- β-AlGaO3–β-Al0.5In0.5GaO3 heterointerface (substrate: β-Al0.75In0.25GaO3(−201)): an ML model of a dielectric-dependent hybrid + spin-orbit coupling (remark: this method failed a lab check) VBM of β-AlGaO3 relative to β-Al0.5In0.5GaO3 -0.59 eV